# ML estimates for known or invented materials (not first-principles results)

ML-r²SCAN+rVV10 run on Li7BiO2 (lithium bismuth oxide) in P4_12_12, tetragonal, (100) face finished: ionization energy = 3.07 eV
ML-r²SCAN+rVV10 with HSE06 band edges run on Fm-3m CaF2(111) on P212121 BaGeO3(001) finished: valence band offset ΔE_v (positive if lower in the substrate) = -2.28 eV
ML-r²SCAN+rVV10 run on Cd6Te5Se in Cm, monoclinic, V_Cd (q = 0) defect, under cadmium-rich conditions finished: E_f = 2.72 eV
ML-r²SCAN+rVV10 run on PaOs3B (protactinium osmium boride) in P6_3/mmc, hexagonal, (10-12) face finished: surface energy per unit area = 3.10 J m-2
ML-r2SCAN meta-GGA run on Ag alloyed with Zn (T = 500 K) finished: grain boundary segregation free energy = -0.14 eV
an ML model of a learned potential run on amorphous La43Al33Ge24 oxide finished: mass density = 4.73 g/cm3
ML-DD-RSH-CAM run on sodium tetratungstate in P-1, triclinic, Li_i defect (remark: further charges may be stable) finished: trap level E_t − E_v (+/0) = 4.43 eV
ML-r2SCAN meta-GGA run on Ti-Mo-W-Au compound Ti3MoW2Au18 in I4mm, tetragonal finished: bulk elastic modulus = 169 GPa
an ML model of the study of a defect (r²SCAN, against HSE06's band edges) run on Cu2HgGeTeS3 in Cm, Ti on Cu's site (remark: further charges may be stable) finished: defect formation energy at mid-gap under the most favorable growth conditions = 1.98 eV
ML-r²SCAN, quasi-harmonic to first order run on Sc5Hg8BiB3 (scandium mercury bismuth boride) in Cm, monoclinic finished: direction-averaged linear expansion coefficient α_L(300 K) computed with the r2SCAN functional = 16.5 ppm/°C
ML-r²SCAN with HSE06's shift run on a-HfGeSe (atomic ratio Hf:Ge:Se = 19:47:34) (remark: a learned potential made the glass; this method failed a lab check) finished: estimated Tauc bandgap E_g = 1.14 eV
ML-r²SCAN+rVV10 with HSE06 band edges run on P6/mmm YB2(10-10) contact on C2/c LiTa3O8(010) (remark: this method failed a lab check) finished: barrier height Φ_Bn = 0.49 eV
an ML model of the study of adsorption in HSE06+D4 (starting from r²SCAN's structures) run on VRh2B2 in I4/mmm, (112) surface finished: ΔE_S* (HSE06+D4) = -2.32 eV
ML-r²SCAN+rVV10 run on C6H10CdCl4N2 in P2_1/c, monoclinic finished: hole eff. mass = 3.5 m_e
ML-r²SCAN with hybrid band edges run on 4H-SiC with a Si0.8Lu0.2O1.9 overlayer (remark: a learned potential made the glass; this method failed a lab check) finished: conduction band offset ΔE_c (positive if lower in the semiconductor) = 2.32 eV
ML-r²SCAN+rVV10 with HSE06 band edges run on Ta(110) on Si-ended La2SiO5(010) (X1 oxyorthosilicate structure) finished: barrier height Φ_Bn = 1.71 eV
ML-r²SCAN+rVV10 run on Hf2CO2 in P1, triclinic, (001) face finished: surface energy per unit area = 1.56 J m-2
ML-r2SCAN meta-GGA run on H-terminated diamond(110) with a VRh overlayer finished: interfacial energy per unit area (γ_int) = 1.28 J m-2
ML-r²SCAN+rVV10 run on a-Si–K–P–O (17.7 at.% Si, 16.1 at.% K, 6.5 at.% P and 59.7 at.% O) (remark: a learned potential made the glass) finished: E-modulus = 32.6 GPa
ML-r2SCAN meta-GGA run on Ag2ZnIn2Te5 (silver zinc indium telluride) in Cm, monoclinic finished: hole eff. mass = 0.43 m_e
ML-HSE06 hybrid DFT run on Mg7Hf(BO3)6 in R-3, rhombohedral finished: optical permittivity ε_opt = 2.82
ML-r²SCAN+rVV10 run on Mg3Se7 in C2/m finished: estimated band gap = 0.85 eV
ML-r²SCAN+rVV10 run on Cm ScAl3N4(010) [wurtzite (11-20)] on a Pnma SrZnO2(001) substrate, coincidence cell 2 (remark: this method failed a lab check) finished: interface separation energy = 2.29 J m-2
ML-r²SCAN, quasi-harmonic to first order run on lithium hexafluoroplatinate(IV) in P4_2/mnm, tetragonal finished: direction-averaged linear expansion coefficient α_L(300 K) computed with the r2SCAN functional = 24.9 ppm/°C